Estimates, from a fitted model

# ML-estimated Debye temperature [K]; ML-estimated volume per atom [Å³]
Se2Ir3, 266 17.06
Na2Nb2Te2O, 204 21.0
As6Se4N7, 216 19.20
SiInCo2, 389 12.83
Pd0.93Al0.07, 278 14.70
Nb9Ge7Pd, 407 16.40
CaSiP2, 383 21.2
ZnNi3C, 306 10.49